crystal & method & valence offset (film less substrate) [eV] \\
\hline
SiO2(100) (P41212) grown on cubic Ca3SnO(110) & ML-r2SCAN+rVV10 with HSE06 band edges & -5.45 \\
cubic NaH(100) grown on tetragonal HfO2(100) & ML-r2SCAN+rVV10 with HSE06 band edges & 0.83 \\
hexagonal K3P(0001) grown on cubic SrF2(111) & ML-r2SCAN+rVV10 with HSE06 band edges & 6.84 \\
orthorhombic LaScO3(100) grown on tetragonal CuInSe2(110) & ML-r2SCAN+rVV10 with HSE06 band edges & -2.41 \\
P3121 Te(10-10) on Pa-3 MgSe2(100) & ML-r2SCAN+rVV10 with HSE06 band edges & 1.12 \\
orthorhombic La4O4Se3(110) grown on orthorhombic V2MoO8(010) & ML-r2SCAN+rVV10 with HSE06 band edges & 1.40 \\
cubic KCl(100) grown on orthorhombic MoO3(100) & ML-r2SCAN+rVV10 with HSE06 band edges & 2.01 \\
tetragonal LaOF(101) grown on monoclinic Ta2O5(100) & ML-r2SCAN+rVV10 with HSE06 band edges & 0.61 \\